# Learned estimates of DFT results for possibly hypothetical materials (not calculations)

At the ML-r²SCAN+rVV10, without spin-orbit coupling, over all directions level, AgNd5Cs12Ge3Se20 [P2/m] shows a CBM effective mass of 0.81 m_0.
At the ML-r²SCAN+rVV10 level, Ga2CaBr8 [P1] shows a CBM effective mass of 0.57 m_0.
According to ML-r²SCAN+U, Co2Mn3O8 [P4332] has a CBM effective mass of 1.54 m_0.
At the ML-r²SCAN level, SrCuO2 [P4/mmm] shows a CBM effective mass of 0.81 m_0.
At the ML-r²SCAN+rVV10 level, C10H19N2O5As [P-1] shows a CBM effective mass of 6.5 m_0.
At the ML-r²SCAN+rVV10 level, Fr2TeBr4I2 [I4/mmm] shows a CBM effective mass of 0.40 m_0.
According to ML-r²SCAN, V2NbSr3O9F3 [P2_1/c] has a CBM effective mass of 7.9 m_0.
According to ML-r²SCAN, Y3Co2Bi3O12 [Pnma] has a CBM effective mass of 5.1 m_0.
According to ML-HSE06 with spin-orbit coupling where it matters, over all directions, Zn3Ba2O5 [P6_3/mmc] has a CBM effective mass of 0.35 m_0.
At the ML-r²SCAN level, Cd2Cs2Ge2O7 [P-31m] shows a CBM effective mass of 0.31 m_0.
At the ML-r²SCAN+rVV10 level, Sn2K2S5 [C2/c] shows a CBM effective mass of 0.55 m_0.
At the ML-r²SCAN+rVV10 level, ScCuRbBr6 [P1] shows a CBM effective mass of 8.8 m_0.